Estimated by a model fitted to DFT

PrHg(111) (Pm3̄m) with an AuSn₄(010) (Ccce) overlayer was studied in ML-predicted r2SCAN+rVV10, where its work of separation equals 2.1 J/m².
Within ML-predicted r2SCAN+rVV10, NiO(100) (Fm3̄m) with a Ga₂O₃(100) (C2/m) overlayer is found to have a work of separation of 2.24 J/m².